These calculated values have been blurred a little, so none is exact

monoclinic ZrO2, complex of Sr at a Zr site and a vacancy on the O site / approximate HSE06 / complex binding energy, Sr_Zr(-2) + v_O(0) → Sr_Zr–v_O(-2): 0.16 eV
monoclinic HfO2 in P21/c, Zr_Hf-F_i complex / approximate HSE06 (remark: Zr_Hf–F_i(+1) can rearrange into a lower defect; the host may rearrange around Zr_Hf–F_i(0); Zr_Hf–F_i can rearrange into a lower defect) / energy of the +1/0 transition above the valence band top: 0.66 eV
bulk 2H-MoS2, first-neighbour pair formed by the W_Mo substitutional defect and the Mo vacancy / approximate HSE06 (remark: W_Mo–v_Mo(-3) may not be converged) / -2/-3 ionization level above the VBM: 1.69 eV
quartz (SiO2) in P3221, complex of substitutional Sn on the Si site and the Al-on-Si substitution at nearest-neighbour separation / approximate HSE06 (remark: some electrons of Al_Si–Sn_Si(-2) may be the host's own) / binding energy (positive if they attract) (Al_Si(-1) + Sn_Si(-1) → Al_Si–Sn_Si(-2)): -1.54 eV
zinc-blende InP, first-neighbour pair formed by the Cd-on-In substitution and the P monovacancy / approximate HSE06 / complex binding energy with E_F at mid-gap: 0.73 eV
Y2O3, C_i in charge state -2, bixbyite / approximate r2SCAN / migration barrier (along [0 1 0]): 1.37 eV
rock-salt MgO, substitutional B on the Mg sublattice next to a H atom at an interstitial site / approximate HSE06 / binding energy associated with B_Mg(+1) + H_i(-1) → B_Mg–H_i(0): 4.3 eV
monoclinic Ga2O3, N substituting for O paired with Fe at a site normally held by Ga at nearest-neighbour distance / approximate HSE06 (remark: Fe_Ga–N_O(+2) has rearranged away from the named sites; the host may rearrange around Fe_Ga–N_O(+2)) / pair binding energy at total charge +2: -0.12 eV
diamond cubic Si in Fd-3m, Bi_Si-H_i pair / approximate HSE06 (remark: at or just beyond a band edge in HSE06) / transition level above valence band (+2/0): -0.24 eV
zinc-blende GaAs, S on As's site next to a vacancy of Ga / approximate HSE06 (remark: v_Ga can rearrange into a lower defect) / binding energy of the 0 complex: 0.62 eV
hexagonal La2O3, Hf atom occupying a La site next to Hf on the La site / approximate HSE06 / binding energy (positive if they attract) (Hf_La(-1) + Hf_La(-1) → Hf_La–Hf_La(-2)): 0.44 eV
diamond, Mg on C's site next to Mg on C's site / approximate HSE06 (remark: Mg_C–Mg_C(+2) is lower with its parts further apart; Mg_C–Mg_C(+2) may not be converged; a lower state of Mg_C–Mg_C(+2) may be missing) / binding energy of the pair in charge state +2: 2.76 eV